Wherever a method is named below, the value is a machine-learned estimate of what it would give, not a calculation or measurement. Some random noise has been added.

According to surrogate HSE06, the neutral-state binding energy for Co on the Si sublattice immediately neighbouring interstitial Au in Si equals about 1.9 eV.
For the dopant segregation energy (positive if the dopant prefers the semiconductor interior to every interface site) of one Al atom in place of a host Si atom placed at the ScRh-on-Si(001) interface (remark: an idealized interface), surrogate r2SCAN yields -1.2 eV.
Q: What is the surrogate r2SCAN film-substrate work of separation (including relaxation, with the impurity remaining on the surface where it is more stable) for the Ni(111)/β-gallia-type Al2O3(100) interface after the addition of 1/3 ML of N (remark: not checked against measurements)? A: about 0.23 J/m².
Our surrogate HSE06 estimate of the binding energy (drop in energy from two distant neutral defects to one neutral pair) for vanadium occupying one B site immediately neighbouring H occupying one N site in BN (P63/mmc) is 5.9 eV.
Going by surrogate HSE06, the pair binding energy (energy of the isolated neutral defects minus that of the neutral pair) for a complex of an extra Pt atom between lattice sites and a single Au atom replacing Ti at nearest-neighbour separation in anatase TiO2 should be 3.3 eV.
